These calculated values have been blurred a little, so none is exact

Crystal & Case & Functional & Remark & Binding energy of the neutral pair [eV] \\
\hline
monoclinic HfO2 & Ca substituting for Hf adjacent to substitutional N on the O site & approximate HSE06 & the host may rearrange around Ca_Hf(0) & 2.26 \\